Estimates for ideal, clean interfaces

ML-r2SCAN+rVV10 predicts that the tetragonal SnO(001)/cubic KHgF₃(110) interface has a work of separation (WoS) of 1.09 J m⁻². ML-r2SCAN+rVV10 predicts that P42/mnm SnO2(110) on P42/mnm MnF2(100) has a work of separation (WoS) of 1.07 J m⁻². ML-r2SCAN+rVV10 predicts that P-31m Ta2N(10-10) on Pm-3m LuMg(110) has a work of separation (WoS) of 3.38 J m⁻². ML-r2SCAN+rVV10 gives the monoclinic As₂S₃(010)/cubic ZnGa₂O₄(110) interface a work of separation (WoS) of 0.7 J m⁻². ML-r2SCAN+rVV10 predicts that the hexagonal SrP(101̄0)/cubic SrZrO₃(100) interface has a work of separation (WoS) of 1.31 J m⁻². ML-r2SCAN+rVV10 predicts that the B2 TiTc(100)/orthorhombic LaRh(010) interface has a work of separation (WoS) of 2.64 J m⁻². ML-r2SCAN+rVV10 gives the trigonal Sc₂C(0001)/orthorhombic Ag₂SO₄(001) interface (remark: this method failed a lab check: work of separation) a work of separation (WoS) of 2.97 J m⁻². ML-r2SCAN+rVV10 gives the tetragonal Cr₅B₃(101)/monoclinic Pd₇Se₂(101̄) interface a work of separation (WoS) of 4.13 J m⁻².